ML estimates for real and hypothetical materials (not first-principles results):

When F₁₅Ni₄Rb₇ (P2₁/c, no. 14) is calculated with ML-r2SCAN+U shifted to the HSE06 gap, the Abbe number V_d is 80.
We ran ML-r2SCAN with HSE06 band edges on Cu on Mg's site in MgGeAsN (P21/c) (in the growth that favours it most) (remark: further charges may be stable) and found that its formation energy in the +2 charge state with the Fermi level at the valence band maximum is 2.18 eV.
We ran ML-r²SCAN on Cs2Zn2SbF11 (P3) and found that its A_U is 0.72.
When Ca₈I₇NpO₄₈Zn₈ (P-1, no. 2) is calculated with ML-r²SCAN, the spontaneous magnetization is 0.031 T.
We ran ML-r2SCAN+SOC on Zn3GaAl6PO12 (R3m) and found that its spin splitting of the conduction band is 0.0 meV.
We ran ML-r²SCAN on TaNi12Sr3B2 (P-4m2) and found that its volume per atom is 13.8 Å³ per atom.
When ScMoFeRu (F-43m) is calculated with ML-r²SCAN, the volume-specific absorption cross-section σ_abs/V of a small sphere in H₂O (400–700 nm) is 10.2 μm²/μm³.
We ran ML-HSE06+SOC on a GaP₀.₂₅Sb₀.₇₅/Sn heterostructure on a (001) GaAs substrate and found that its estimated band gap of Sn is 0.371 eV.
We ran ML-r²SCAN on the (201) surface of KLaZrO4 (P4/nmm) and found that its estimated surface gap is 3.49 eV.
When Mg₄MnRh₅ (P4/mmm, no. 123) is calculated with ML-r²SCAN, the spin polarization of the current is -3 %.
We ran ML-r2SCAN+rVV10 and r2SCAN on Al3In2Sb5 (I-4m2) and found that its largest shear piezoelectric strain coefficient is 2.63 pC/N.
When AlOZr₄ (Imma, no. 74) is calculated with ML-r²SCAN, the bare Drude plasma energy is 2.49 eV.